Learned estimates of DFT results for materials that may not exist:

Within ML-PBEsol, Co5Pt in P-62m is found to have a resistivity at 300 K of 4.2 μΩ cm.
Within ML-r²SCAN, ZrTi2Ge4 in I4/mmm is found to have a resistivity at 300 K of 42 μΩ cm.
rhombohedral CrMo3 in R-3m was studied in ML-PBEsol + SOC, where its resistivity at 300 K equals 10 μΩ cm.
orthorhombic Pu9Al2GeSe6 in Amm2 was studied in ML-r²SCAN, where its resistivity at 300 K equals 130 μΩ cm.
Within ML-r²SCAN, trigonal Cr3GaCN in P-3m1 is found to have a resistivity at 300 K of 75 μΩ cm.
tetragonal Ti3Se2 in I4/mmm was studied in ML-PBEsol + SOC, where its resistivity at 300 K equals 33 μΩ cm.
Within ML-r²SCAN, orthorhombic TiTlB in Cmcm is found to have a resistivity at 300 K of 20 μΩ cm.
Nb2VMo3 in P4/mmm was studied in ML-PBEsol, where its resistivity at 300 K equals 6 μΩ cm.
tetragonal Ta2NbAl3Ge3 in P4/nmm was studied in ML-PBEsol, where its resistivity at 300 K equals 39 μΩ cm.
Within ML-r²SCAN, orthorhombic Th4Ti16In3As6N in Immm is found to have a resistivity at 300 K of 120 μΩ cm.
Within ML-r²SCAN, rhombohedral Mn4SnS8 in R-3m is found to have a resistivity at 300 K of 108 μΩ cm.
Within ML-PBEsol + SOC, YbB2 in P6/mmm is found to have a resistivity at 300 K of 15 μΩ cm.
Within ML-r²SCAN, orthorhombic SrSiAsAu5 in Immm is found to have a resistivity at 300 K of 41 μΩ cm.
Fe3Pd in Pm-3n was studied in ML-r²SCAN, where its resistivity at 300 K equals 7 μΩ cm.
orthorhombic Zn4Ga3Sn2Rh6 in Cmmm was studied in ML-r²SCAN, where its resistivity at 300 K equals 18 μΩ cm.
trigonal HfTaCAs in P-3m1 was studied in ML-PBEsol, where its resistivity at 300 K equals 20 μΩ cm.
Mg10FePd4Pt15 in Cmmm was studied in ML-PBEsol, where its resistivity at 300 K equals 12 μΩ cm.
tetragonal SrFeCuAs2 in I-4m2 was studied in ML-PBEsol, where its resistivity at 300 K equals 88 μΩ cm.
Within ML-r²SCAN, trigonal Th2AlSi2 in P3 is found to have a resistivity at 300 K of 58 μΩ cm.
Na3Mg8Co3C2N in P222 was studied in ML-r²SCAN, where its resistivity at 300 K equals 21 μΩ cm.
Within ML-r²SCAN, tetragonal BaPdSb2 in P4/nmm is found to have a resistivity at 300 K of 61 μΩ cm.
rhombohedral Ba2Mg3Ag in R-3m was studied in ML-r²SCAN, where its resistivity at 300 K equals 54 μΩ cm.
Sc2H2Se in P63/mmc was studied in ML-r²SCAN, where its resistivity at 300 K equals 31 μΩ cm.
Within ML-r²SCAN, orthorhombic Sc5In6 in Immm is found to have a resistivity at 300 K of 53 μΩ cm.
cubic Nb5Al3 in I-43m was studied in ML-r²SCAN, where its resistivity at 300 K equals 105 μΩ cm.
orthorhombic La3AlGe2 in Pnma was studied in ML-PBEsol, where its resistivity at 300 K equals 183 μΩ cm.
tetragonal Hf4GeP in P4/mcc was studied in ML-PBEsol, where its resistivity at 300 K equals 24 μΩ cm.
Within ML-r²SCAN, tetragonal La2MgPt4Zn3 in P-4m2 is found to have a resistivity at 300 K of 29 μΩ cm.
Within ML-PBEsol, orthorhombic LaScIr in Pnma is found to have a resistivity at 300 K of 123 μΩ cm.
trigonal Hf3ZrSc8NO3 in P-3m1 was studied in ML-r²SCAN, where its resistivity at 300 K equals 93 μΩ cm.
rhombohedral Sc3VAs2 in R-3m was studied in ML-r²SCAN, where its resistivity at 300 K equals 68 μΩ cm.
tetragonal HoRhGa in I4/m was studied in ML-r²SCAN, where its resistivity at 300 K equals 75 μΩ cm.